formula	method	remark	electron injection barrier [eV]
Au(100) contact to PtS2 monolayer	ML-r2SCAN+rVV10 with HSE06 band edges	this method failed a lab check	0.91
TaN(100) contact to PtS2 monolayer	ML-r2SCAN+rVV10 with HSE06 band edges	this method failed a lab check	1.13
Mo(111) contact to Bi2Se3 monolayer	ML-r2SCAN+rVV10 with HSE06 band edges	this method failed a lab check	-0.56
Pt3Sn(111) contact to HfSe2 monolayer	ML-r2SCAN+rVV10 with HSE06 band edges	this method failed a lab check	0.32